A fitted model's guesses.

Calculations on the (101) surface of Sm3BS6 in Pnnm (from the bulk band edges) with ML-HSE06 (remark: 4f levels left out) yield an E_vac − E_VBM of 6.36 eV. Calculations on an IrSn contact to GaP(001) with ML-r²SCAN yield an interfacial energy of 0.80 J/m². With ML-r²SCAN, we obtain for a Hf₃W electrode on HfO₂ (remark: a learned potential made the glass) a rigid work of separation of 3.78 J/m². Calculations on amorphous Si₂Se₃ with an ML model of a learned potential yield a ρ_mass of 3.04 g cm⁻³. With ML-r²SCAN, we obtain for a Na₃AsSe₄(100) slab in I-43m (from the bulk band edges) an E_vac − E_VBM of 5.78 eV. With ML-r²SCAN, we obtain for the (30-31) surface of HfW4C5 in P63/mmc a surface formation energy of 3.50 J/m². Calculations on Se₁₅H₁₃Br₃N₃NdO in P-1 with ML-r2SCAN+rVV10 yield a formation energy per atom of -0.42 eV atom⁻¹. With ML-r2SCAN+rVV10, we obtain for the SrBr₂(H₂O)₂ homobilayer (remark: this method failed a lab check) an interfacial work of separation of 0.472 J/m².